# Predictions of a model fitted to DFT for real and hypothetical materials (not calculations)

Task: estimate the ML-HSE06 result for the (110) surface of Al2SbAs (I-42d) (from the bulk band edges).
Answer: ionization potential (IP) 5.45 eV

Q: What does ML-HSE06 give for the (001) facet of Hg₂SiSe₄ (P4̄2m, No. 111) (from the bulk band edges)?
A: The ionization potential (IP) is 5.80 eV.